| crystal | space group | case | functional | remark | result |
|---|---|---|---|---|---|
| two-layer ThS2 slab | - | - | ML-r2SCAN+rVV10 | this method failed a lab check | work of separation 0.353 J/m² |
| AlScLi2S4 | C2 | neutral point defect Va_S, S-rich limit | ML-r2SCAN meta-GGA | - | formation energy 4.02 eV |